Crystal	Symmetry	Theory	Remark	Predicted minimum vertical gap between the valence and conduction bands [eV]
thallium nickel zinc fluoride (Tl3Ni2ZnF9)	P-3m1	ML-HSE	-	5.02
RbGaTiO4	R-3	ML-r2SCANh	-	5.72
LaBe3P3	R-3	ML-r2SCAN+rVV10	-	1.05
Ba2As6O11	P1	ML-HSE	-	4.48
KHoS2	R-3m	ML-HSE	4f levels left out	4.04
La2GaSbO6	R3	ML-r2SCANh	-	3.90
potassium sodium tin iodide (KNaSn2I6)	R3	ML-r2SCAN+rVV10	-	1.87
FrK(NH2)2	Pm	ML-r2SCAN+rVV10	-	2.19
thallium manganese gallium oxide (Tl2MnGaO6)	P1	ML-HSE	-	1.30
NaAg2AsCl6	R3	ML-HSE	-	4.08
SrLi2TlRu2F12	Imm2	ML-HSE	-	1.82
CuGa15As15I	Cm	ML-r²SCAN	-	0.47
CaB2Se4	Pbcn	ML-r²SCAN	-	2.40
K2TcI4Cl2	C2/m	ML-r2SCAN+rVV10	-	1.26
neodymium iridium tantalum oxide (NdIrTaO6)	P2_12_12_1	ML-HSE	4f levels left out	1.63
CuMn2O5	Pbam	ML-HSE	-	2.52